Estimates for ideal, clean interfaces

When tetragonal TaMoN(001) grown on tetragonal Zr2Si(211) is calculated with estimated r2SCAN+rVV10, the work of separation is 2.46 J/m².
When orthorhombic TaNi3(010) grown on hexagonal Ti(0001) is calculated with estimated r2SCAN+rVV10, the work of separation is 5.37 J/m².
When tetragonal CoPt(100) grown on tetragonal CuInTe2(110) is calculated with estimated r2SCAN+rVV10 (remark: this method failed a lab check: work of separation), the work of separation is 2.05 J/m².
We ran estimated r2SCAN+rVV10 on I4/mmm Ba2ZrO4(001) on Fm-3m Li3Sb(100) and found that its work of separation is 1.1 J/m².
When tetragonal Bi2O2Se(101) grown on tetragonal ScPO4(100) is calculated with estimated r2SCAN+rVV10, the work of separation is 0.43 J/m².
When P63/mmc Mg(0001) on Pm-3m Ca3PN(110) is calculated with estimated r2SCAN+rVV10 (remark: this method failed a lab check: work of separation), the work of separation is 0.71 J/m².
When a Ca(001) coating on HfSi2(111) is calculated with estimated r2SCAN+rVV10 (remark: this method has passed no lab check, and failed one on pairs that react), the work of separation is 2.3 J/m².
We ran estimated r2SCAN+rVV10 on Ti(0001) on KCl(110) (rock salt structure) (remark: this method failed a lab check: a work of adhesion's change between two substrates) and found that its work of separation is 0.75 J/m².
When hexagonal Ti2GaN(0001) grown on hexagonal V2AlC(0001) is calculated with estimated r2SCAN+rVV10, the work of separation is 6 J/m².
We ran estimated r2SCAN+rVV10 on monoclinic TaAs2(20-1) grown on trigonal Sm2O2S(0001) (remark: this method failed a lab check: work of separation) and found that its work of separation is 0.97 J/m².
We ran estimated r2SCAN+rVV10 on a CoAl(110) coating on Sr-terminated SrZrO3(010) (remark: this method failed a lab check: a work of adhesion's change between two substrates) and found that its work of separation is 0.96 J/m².
When hexagonal AlB2(0001) grown on orthorhombic Pd3S(111) is calculated with estimated r2SCAN+rVV10, the work of separation is 4.3 J/m².
When P63/mmc TaS2(0001) on P41212 SiO2(101) is calculated with estimated r2SCAN+rVV10 (remark: this method failed a lab check: work of separation), the work of separation is 1.02 J/m².
We ran estimated r2SCAN+rVV10 on monoclinic Cu6Sn5(100) grown on monoclinic TaTe2(20-1) and found that its work of separation is 0.71 J/m².
We ran estimated r2SCAN+rVV10 on hexagonal Be(10-11) grown on trigonal Mg3Sb2(10-11) (remark: this method failed a lab check: work of separation) and found that its work of separation is 1 J/m².
We ran estimated r2SCAN+rVV10 on cubic Ca(100) grown on cubic NiAl(110) and found that its work of separation is 1.85 J/m².
When Pm-3m YPt3(100) on I-42d MgGeAs2(110) is calculated with estimated r2SCAN+rVV10 (remark: this method failed a lab check: work of separation), the work of separation is 2.79 J/m².
When tetragonal Gd2BiO2(103) grown on cubic Au(111) is calculated with estimated r2SCAN+rVV10, the work of separation is 1.24 J/m².
When cubic TiN(100) grown on monoclinic Ir4Si5(001) is calculated with estimated r2SCAN+rVV10, the work of separation is 2.23 J/m².
We ran estimated r2SCAN+rVV10 on tetragonal CuAl2(211) grown on cubic TmMg(100) and found that its work of separation is 2.86 J/m².
When cubic NaCl(110) grown on orthorhombic Au2O3(110) is calculated with estimated r2SCAN+rVV10, the work of separation is 1.22 J/m².
We ran estimated r2SCAN+rVV10 on orthorhombic IrSi(011) grown on trigonal BaMg2As2(10-11) (remark: this method failed a lab check: work of separation) and found that its work of separation is 1.51 J/m².
We ran estimated r2SCAN+rVV10 on an Ir(001) coating on Nb2C(0001) (remark: this method has passed no lab check, and failed one on pairs that react) and found that its work of separation is 6.98 J/m².
We ran estimated r2SCAN+rVV10 on tetragonal TiGa3(101) grown on tetragonal SrO2(001) (remark: this method failed a lab check: work of separation) and found that its work of separation is 4.17 J/m².
When tetragonal CuMnAs(001) grown on rhombohedral CuGaO2(01-12) is calculated with estimated r2SCAN+rVV10 (remark: this method failed a lab check: work of separation), the work of separation is 1.41 J/m².
We ran estimated r2SCAN+rVV10 on R-3m BaGeF6(01-12) on P63/mmc MgMoN2(10-12) and found that its work of separation is 0.84 J/m².
When hexagonal TiB2(10-11) grown on cubic CdS(110) is calculated with estimated r2SCAN+rVV10 (remark: this method failed a lab check: work of separation), the work of separation is 1.56 J/m².
We ran estimated r2SCAN+rVV10 on cubic NdCd(111) grown on cubic LuMg(111) and found that its work of separation is 2.54 J/m².
We ran estimated r2SCAN+rVV10 on cubic TiRe(100) grown on cubic K2O(111) (remark: this method failed a lab check: work of separation) and found that its work of separation is 0.69 J/m².
When Pm-3m LiTl(110) on P4/nmm PrOCl(001) is calculated with estimated r2SCAN+rVV10 (remark: this method failed a lab check: work of separation), the work of separation is 0.34 J/m².
We ran estimated r2SCAN+rVV10 on orthorhombic MoGe2(100) grown on orthorhombic Cu3Al(021) and found that its work of separation is 2.84 J/m².
When cubic ScNi2(110) grown on InSe(0001) (P6_3/mmc) is calculated with estimated r2SCAN+rVV10 (remark: this method failed a lab check: work of separation), the work of separation is 1.69 J/m².